README: all listed values are machine-learned estimates of what the stated method would give and should not be cited as calculations or measurements. Some random noise has been added.

For the nearest-neighbour configuration of substitutional Co on the Si site and an interstitial N atom in SiGe, ordered as zinc blende (the real alloy is random), the binding energy (energy released when two neutral defects form a neutral pair) expected from surrogate HSE06 is 1.33 eV.
The binding energy (drop in energy from two distant neutral defects to one neutral pair) obtained with surrogate HSE06 for silicon containing Ni at an interstitial site and a single Sn atom replacing Si as nearest neighbours is 0.3 eV.
Our surrogate r2SCAN estimate of the dopant segregation energy for one Cu atom in an interstitial position in the interfacial region of amorphous Ti0.6Zn0.4O1.6/SiGe(001) (remark: an idealized interface; a learned potential made the glass) is -0.8 eV.
Note that the surrogate r2SCAN+rVV10 interfacial work of separation (both surfaces relaxed, impurity retained by the one that binds it more strongly) for the Ba(110)/Y-ended aluminium diboride-type YB2(11-21) junction incorporating S at an areal density of 2.5 nm^-2 (remark: this method has passed no lab check, and failed one on pairs that react) is 1.1 J/m2.
The association energy (energy released on pairing, with all species neutral) obtained with surrogate HSE06 for F on the O sublattice adjacent to C at an interstitial site in CeO2 is 1.8 eV.
Evaluating the film-substrate work of separation (including relaxation, with the impurity remaining on the surface where it is more stable) for the Au(001)/scheelite-type CaWO4(001) interface with Cl at a coverage of 0.92 ML (remark: not checked against measurements) with surrogate r2SCAN gives about 0.00 J/m2.
The surrogate HSE06 number for the interstitial binding energy (relative to the existing neutral cluster and a distant neutral interstitial, positive if bound) of the complex formed when a single vanadium interstitial joins a complex of one vacancy and three Be on adjoining lattice sites in germanium is 2.1 eV.
The surrogate r2SCAN value of the interfacial segregation energy for interstitial Ag placed at the Bi-on-Si(111) interface (remark: an idealized interface) is -1.90 eV.
Surrogate HSE06 incremental binding energy (separate cluster and interstitial minus the combined complex, all neutral) for an extra Au atom between lattice sites added to a vacancy whose nearest neighbours include one Ge in silicon: 5.6 eV.
Using surrogate r2SCAN, we find that the dopant segregation energy (best interface site relative to the semiconductor interior, negative if the interface is preferred) for C on the Si sublattice at the interface between CoSi2 (fluorite type) and Si(111) (remark: an idealized interface) is 1.00 eV.
We consider the W_Cu substitutional defect adjacent to Ni at an interstitial site in Cu2O, for which the surrogate HSE06 binding energy (drop in energy from two distant neutral defects to one neutral pair) is 1.81 eV.
For reference, the surrogate r2SCAN relaxed work of separation (cost per unit area of detaching the film, with the impurity on the more favourable face) for AgMg(110)/MoB(112) (α-MoB structure) with 13.0 atoms of C per square nanometre between film and substrate (remark: not checked against measurements) is 1.74 J/m2.
Within the surrogate r2SCAN approximation, the segregation energy (dopant energy at the best interface site minus that inside the semiconductor) for a single Al atom replacing Ge sitting between the Na film and the Ge(111) surface (remark: an idealized interface) takes the value about 0.0 eV.
Q: What is the surrogate r2SCAN energy of segregation (dopant at the optimal interface site minus dopant in the semiconductor) for the amorphous Ga0.7La0.3O1.5/Si(001) interface with the Nb_i defect (remark: an idealized interface; a learned potential made the glass)? A: 0.4 eV.
If you need the relaxed work of separation (cost per unit area of detaching the film, with the impurity on the more favourable face) for Ba(110)/bixbyite-type Sc2O3(110) with 6.6e14 Cl atoms per square centimetre between film and substrate (remark: this method failed a lab check: a work of adhesion's change between two substrates), surrogate r2SCAN+rVV10 gives 1.1 J/m2.
